Compound & Space group & Case & Method & Remark & Transition level ε(0/+) measured from the VBM [eV] \\
\hline
BaTe$_3$ & P$\bar{4}$2$_1$m, tetragonal & chlorine-for-tellurium substitution (ClTe) & ML-DFT-HSE06 & further charges may be stable & 0.85 \\
CuCaAs & P6$_3$/mmc, hexagonal & magnesium-for-copper substitution (MgCu) & ML-r²SCAN with HSE06 band edges & further charges may be stable & 0.44 \\